Estimates, from a fitted model

Columns: ML-estimated optical dielectric constant; ML-estimated volume per atom [Å³]; ML-estimated bulk modulus B [GPa]; ML-estimated Debye temperature Θ_D [K]
GeV4S7.68O0.32 = 11.7, 17.33, 84, 381
Ge0.9Sn0.1Te2 = 13.2, 31.8, 23.4, 163
ReH8Cl0.75I5.25N2 = 4.21, 20.1, 12.6, 146
RbIn(SO4)2 = 2.55, 14.58, 26.8, 303
niobium(III) iodide = 7.8, 32.9, 19.3, 135
CoLa2S4 [Fd-3m] = 7.6, 21.9, 73, 296
C2O3 = 2.49, 12.28, 12.9, 275
Pr6WO12 = 4.32, 15.11, 134, 377